Machine-learning estimates, not calculations

[ML-predicted HSE06] wurtzite GaN (P63mc), Co_i defect and one Cr atom in an interstitial position side by side (remark: shallow levels aren't counted): transition level above valence band (+5/+4) = 0.16 eV
[ML-estimated HSE06] monoclinic HfO2, nearest-neighbor pair of interstitial H and interstitial Fe (remark: shallow levels aren't counted): 0/-1 charge-state transition energy above the VBM = 4.21 eV